Machine-learning estimates, not calculations

Calculations on a film of orthorhombic chromium monoboride (111) on hexagonal gallium nitride (101̄0) with surrogate r²SCAN+rVV10 (remark: this method failed a lab check: work of separation) yield an ideal work of separation of 2.29 J m-2.
Calculations on a film of tetragonal Hf₂Ge(101) on tetragonal Y₂BiO₂(103) with surrogate r²SCAN+rVV10 yield an ideal work of separation of 1.73 J m-2.
With surrogate r²SCAN+rVV10, we obtain for a film of face-centered cubic platinum(111) on cubic indium antimonide (100) (remark: this method failed a lab check: work of separation) an ideal work of separation of 2.5 J m-2.
With surrogate r²SCAN+rVV10, we obtain for a film of tetragonal yttrium disilicide (001) on hexagonal niobium nitride (101̄1) an ideal work of separation of 3.11 J m-2.